Surrogate-model predictions (not calculations):

We ran ML-r2SCAN on the Li8Be5(BO3)6 (1-12) surface (space group P-1) and found that its ionization energy is 5.85 eV.